Surrogate-model predictions

We ran ML-estimated r2SCAN+rVV10 on RhF3(10-14) covered by MgBe2N2(10-11) and found that its work of separation is 2.21 J m-2. When LaMg(100) covered by Ir(110) is calculated with ML-estimated r2SCAN+rVV10, the work of separation is 4.73 J m-2. We ran ML-estimated r2SCAN+rVV10 on Cu3NbSe4(100) covered by LaPt2(110) (remark: this method failed a lab check: work of separation) and found that its work of separation is 1.66 J m-2. We ran ML-estimated r2SCAN+rVV10 on Sb2Te(0001) covered by BaNbO3(111) and found that its work of separation is 1.6 J m-2.